ML-r²SCAN gives the Va_O⁰ defect in AsLaO11Sr3Zr4 (No. 4) (oxygen chemical potential at its upper limit) an E_f of 6.58 eV.